Estimated by a model fitted to DFT

Crystal  Theory  Remark  Work of separation [J/m²]
P42/nmc Nb4O5(100) deposited on P4/nmm BiOBr(001)  surrogate r2SCAN+rVV10  this method failed a lab check: work of separation  0.8